Estimates from a network trained on simulations for real and hypothetical materials (not first-principles results).

We ran ML-r²SCAN on a learned potential's paths on O diffusion via vacancies in cubic WNiCa₂O₆ (Fm3̄m, #225) (ion charge: -2, path: the easiest) and found that its E_m is 1.00 eV.
We ran ML-r²SCAN on a learned potential's paths on Ca migration by the interstitial mechanism in Ca2Ta2O7 (Fd-3m) (charge: 2, path: the easiest) and found that its E_m is 1.22 eV.
We ran ML-r²SCAN+rVV10 on a learned potential's paths on Se diffusion via vacancies in trigonal InAsSe₃ (P3̄1m, #162) (ion charge: -2, path: the easiest) and found that its E_m is 0.97 eV.
We ran ML-r²SCAN on a learned potential's paths on Sr diffusion via vacancies in cubic TiSrO₃ (Pm3̄m, #221) (ion charge: 2, path: the easiest) and found that its E_m is 4.11 eV.
When Cu migration by the interstitial mechanism in LaCu3 (Pm-3m) (path: the easiest) is calculated with ML-r²SCAN on a learned potential's paths, the E_m is 0.22 eV.
We ran ML-HSE06 on a learned potential's paths on N diffusion via vacancies in trigonal ScMgNH₂ (P3m1, #156) (ion charge: -3, path: the easiest) and found that its E_m is 2.14 eV.
When Li diffusion via vacancies in chalcopyrite GaLiSe₂ (ion charge: 1, path: the easiest) is calculated with ML-r²SCAN on a learned potential's paths, the E_m is 0.59 eV.
When interstitial Ta diffusion in tetragonal Ga₂Ti₂Ta₂₅Zr₃Si₃ (P4/mmm, #123) (path: the easiest) is calculated with ML-r²SCAN on a learned potential's paths, the E_m is 0.44 eV.
We ran ML-r²SCAN on a learned potential's paths on interstitial O diffusion in hexagonal GaZr₂O (P6₃/mmc, #194) (path: the easiest) and found that its E_m is 1.15 eV.
We ran ML-HSE06 on a learned potential's paths on Y diffusion via vacancies in monoclinic Ta₃YO₉ (P2₁/m, #11) (ion charge: 2, path: the easiest) and found that its E_m is 3.59 eV.
When Ga migration by the vacancy mechanism in ZrGa (I41/amd) (path: the easiest) is calculated with ML-r²SCAN on a learned potential's paths, the E_m is 0.87 eV.
When interstitial Ba diffusion in trigonal V₂CoBaNa₂O₈ (P3̄, #147) (ion charge: 2, path: the easiest) is calculated with ML-r²SCAN+U on a learned potential's paths, the E_m is 0.69 eV.
We ran ML-HSE06 on a learned potential's paths on In diffusion via vacancies in tetragonal In₃ClF₂ (P4/nmm, #129) (ion charge: 2, path: the easiest) and found that its E_m is 0.29 eV.
We ran ML-r²SCAN on a learned potential's paths on Ba migration by the vacancy mechanism in BaO (Fm-3m) (charge: 2, path: the easiest) and found that its E_m is 1.34 eV.
When Co migration by the vacancy mechanism in CoNiB (Im-3m) (path: the easiest) is calculated with ML-r²SCAN on a learned potential's paths, the E_m is 1.71 eV.
We ran ML-HSE06 on a learned potential's paths on K migration by the interstitial mechanism in K4NiO4 (P42/nmc) (charge: 2, path: the easiest) and found that its E_m is 0.16 eV.
We ran ML-HSE06 on a learned potential's paths on La diffusion via vacancies in Sn₂La₂O₇ pyrochlore (ion charge: 3, path: the easiest) and found that its E_m is 2.82 eV.
We ran ML-r²SCAN on a learned potential's paths on interstitial Mo diffusion in orthorhombic Ga₃Mo₅ (Cmmm, #65) (path: the easiest) and found that its E_m is 0.44 eV.
We ran ML-r²SCAN on a learned potential's paths on C diffusion via vacancies in hexagonal SnInZr₄C₂ (P6̄m2, #187) (path: the easiest) and found that its E_m is 3.22 eV.
We ran ML-HSE06 on a learned potential's paths on Ba diffusion via vacancies in orthorhombic NiBaO₂ (Cmcm, #63) (ion charge: 2, path: the easiest) and found that its E_m is 1.52 eV.
We ran ML-HSE06 on a learned potential's paths on O diffusion via vacancies in tetragonal Bi₆GaTl₇O₂₁ (P4₂22, #93) (ion charge: -2, path: the easiest) and found that its E_m is 0.71 eV.
We ran ML-HSE06 on a learned potential's paths on Al migration by the interstitial mechanism in ScAl3N4 (Cm) (charge: 3, path: the easiest) and found that its E_m is 0.96 eV.
When Si diffusion via vacancies in monoclinic W₃Si₈ (C2/m, #12) (path: the easiest) is calculated with ML-r²SCAN on a learned potential's paths, the E_m is 0.55 eV.
When Ba migration by the vacancy mechanism in Ba2GaO3 (P21/c) (charge: 2, path: the easiest) is calculated with ML-HSE06 on a learned potential's paths, the E_m is 1.10 eV.
When S diffusion via vacancies in cubic BeS (Fm3̄m, #225) (ion charge: -2, path: the easiest) is calculated with ML-HSE06 on a learned potential's paths, the E_m is 1.68 eV.
We ran ML-r²SCAN on a learned potential's paths on interstitial Sn diffusion in tetragonal SnGaLi (P4mm, #99) (path: the easiest) and found that its E_m is 0.16 eV.
When interstitial Ca diffusion in orthorhombic Ca₄C₅ (Pbam, #55) (path: the easiest) is calculated with ML-r²SCAN on a learned potential's paths, the E_m is 0.49 eV.
When K diffusion via vacancies in monoclinic OsK₂Rb₃O₆ (C2/m, #12) (ion charge: 2, path: the easiest) is calculated with ML-r²SCAN on a learned potential's paths, the E_m is 0.78 eV.
We ran ML-r²SCAN on a learned potential's paths on Pd diffusion via vacancies in orthorhombic AuAg₃Pd₂ (Cmmm, #65) (path: the easiest) and found that its E_m is 1.17 eV.
We ran ML-r²SCAN on a learned potential's paths on Ti diffusion via vacancies in rhombohedral Ti₃La₄O₁₂ (R3̄, #148) (ion charge: 2, path: the easiest) and found that its E_m is 2.30 eV.
We ran ML-r²SCAN on a learned potential's paths on interstitial Ru diffusion in tetragonal Au₅Ru₃ (P4/mmm, #123) (path: the easiest) and found that its E_m is 0.63 eV.
When Se migration by the interstitial mechanism in NaCuSe (P63/mmc) (path: the easiest) is calculated with ML-r²SCAN+rVV10 on a learned potential's paths, the E_m is 0.35 eV.